A fitted model's guesses for materials that may not exist (not calculations):

With ML-GW (G0W0@r2SCAN), we obtain for Al2SrIrO6 in C2/m a predicted band gap of 1.84 eV.

With ML-HSE06, we obtain for Ba2GeSe4 in P2_1/m a predicted band gap of 2.44 eV.

Calculations on Cs2RbCu2Br6 in C2/m with ML-HSE06 yield a predicted band gap of 0.00 eV.

Calculations on Al3PAs2 in R3m with ML-HSE06 yield a predicted band gap of 1.99 eV.

Calculations on Ca2OBr2 in P212121 with ML-HSE06 yield a predicted band gap of 5.45 eV.

With ML-HSE06, we obtain for CrSnF7 in P2/c a predicted band gap of 4.97 eV.

With ML-HSE06, we obtain for Cs3CrCl7 in P21/c a predicted band gap of 0.93 eV.

With ML-HSE06, we obtain for PbZrO4 in P2_12_12 a predicted band gap of 2.82 eV.